Surrogate-model predictions

ML-HSE06 run on monoclinic HfO2, complex of a Be_Hf substitution and substitutional La on the Hf sublattice finished: binding energy of the pair in charge state +2 = 1.54 eV
ML-estimated HSE06 run on cubic BN, complex of Y in place of one B atom and the B vacancy finished: reaction energy gain for Y_B(0) + v_B(-2) → Y_B–v_B(-2) = 2.02 eV